Estimates for ideal, clean interfaces

## hexagonal C(0001)/hexagonal Cr2AlC(10-10) interface
estimated r2SCAN+rVV10 results
interface separation energy: 0.3 J m-2

## antifluorite K2S(111)/hexagonal CdSe(0001)A interface
estimated r2SCAN+rVV10 results
interface separation energy: 0.43 J m-2

## P-62m TaN(10-10) on P-3m1 Nd2O3(0001)
estimated r2SCAN+rVV10 results
remark: this method failed a lab check: work of separation
interface separation energy: 2.4 J m-2

## Fm-3m Ag(111) on I4/mcm CuAl2(110)
estimated r2SCAN+rVV10 results
interface separation energy: 2.26 J m-2

## Pnma PtSi(011) on Pm-3m ScAl3(110)
estimated r2SCAN+rVV10 results
interface separation energy: 2.53 J m-2

## cubic LaN(100)/cubic Si(100) interface
estimated r2SCAN+rVV10 results
interface separation energy: 3.47 J m-2

## P63/mmc Er(0001) on P63/mcm Y5Si3(10-10)
estimated r2SCAN+rVV10 results
interface separation energy: 2.56 J m-2

## P-6m2 ZrTe(10-10) on P63/mmc Re(10-10)
estimated r2SCAN+rVV10 results
interface separation energy: 1.96 J m-2

## Pm-3m HoTl(100) on F-43m VFeSb(100)
estimated r2SCAN+rVV10 results
remark: this method failed a lab check: work of separation
interface separation energy: 3.15 J m-2

## Re-terminated ReB2(0001)–AgMg(110) interface
estimated r2SCAN+rVV10 results
remark: this method has passed no lab check, and failed one on pairs that react
work of interfacial separation per unit area: 3.29 J m-2

## fcc Th(111)/tetragonal Mn2Au(110) interface
estimated r2SCAN+rVV10 results
interface separation energy: 2.62 J m-2

## Fd-3m LaPt2(110) on F-43m GaAs(110)
estimated r2SCAN+rVV10 results
remark: this method failed a lab check: work of separation
interface separation energy: 1.89 J m-2

## trigonal Ag2BaS2(10-11)/trigonal CaMg2As2(10-11) interface
estimated r2SCAN+rVV10 results
interface separation energy: 1.16 J m-2

## fcc Ni(100)/orthorhombic Sr2Si(100) interface
estimated r2SCAN+rVV10 results
remark: this method failed a lab check: work of separation
interface separation energy: 1.3 J m-2

## hexagonal C(0001)/orthorhombic MgSiN2(120) interface
estimated r2SCAN+rVV10 results
remark: this method failed a lab check: work of separation
interface separation energy: 0.45 J m-2

## rhombohedral MgAl2Se4(0001)/cubic Mg2Ge(111) interface
estimated r2SCAN+rVV10 results
interface separation energy: 0.29 J m-2

## cubic Ag2O(110)/tetragonal BaS3(001) interface
estimated r2SCAN+rVV10 results
interface separation energy: 0.82 J m-2

## hexagonal NbN(10-10)/monoclinic Ta2O5(110) interface
estimated r2SCAN+rVV10 results
remark: this method failed a lab check: work of separation
interface separation energy: 1.05 J m-2

## Pnma GaO2H(100) on Pm-3m BaSnO3(110)
estimated r2SCAN+rVV10 results
interface separation energy: 1.18 J m-2

## scheelite CaWO4(001)/rhombohedral LaAlO3(01-12) interface
estimated r2SCAN+rVV10 results
interface separation energy: 1.42 J m-2

## delafossite PtCoO2(0001)/hcp Er(10-10) interface
estimated r2SCAN+rVV10 results
interface separation energy: 6.26 J m-2

## cubic V3Sb(111)/trigonal IrGe4(0001) interface
estimated r2SCAN+rVV10 results
interface separation energy: 3.77 J m-2

## tetragonal Bi2O2Se(112)/hexagonal InGaO3(0001) interface
estimated r2SCAN+rVV10 results
interface separation energy: 0.92 J m-2

## cubic ZrMo2(100)/L12 VIr3(100) interface
estimated r2SCAN+rVV10 results
interface separation energy: 5.92 J m-2

## cubic Rb2S(111)/cubic CaTe(100) interface
estimated r2SCAN+rVV10 results
interface separation energy: 0.22 J m-2

## F-43m ZrCoBi(100) on F-43m CdS(100)
estimated r2SCAN+rVV10 results
interface separation energy: 1.89 J m-2

## tetragonal MoSi2(001)/tetragonal Zr9S2(001) interface
estimated r2SCAN+rVV10 results
interface separation energy: 4.21 J m-2

## Pb(001) on GaN(11−20) (wurtzite structure)
estimated r2SCAN+rVV10 results
remark: this method failed its lab check
work of interfacial separation per unit area: 0.78 J m-2

## L21 Co2FeAl(111)/trigonal CaZn2P2(0001) interface
estimated r2SCAN+rVV10 results
remark: this method failed a lab check: work of separation
interface separation energy: 3.03 J m-2

## hexagonal LaGa2(0001)/hexagonal Ti2InN(0001) interface
estimated r2SCAN+rVV10 results
interface separation energy: 3.91 J m-2

## cubic Nb3Ge(100)/hexagonal FeSn(20-21) interface
estimated r2SCAN+rVV10 results
interface separation energy: 3.16 J m-2

## trigonal Ti6O(0001)/brownmillerite Ba2In2O5(100) interface
estimated r2SCAN+rVV10 results
remark: this method failed a lab check: work of separation
interface separation energy: 4.24 J m-2